Machine-learning estimates

With ML-r²SCAN, we obtain for Ge0.4Zn0.39Ga0.12Zr0.09Ox glass (remark: a learned potential made the glass) a DC dielectric constant of 11.5.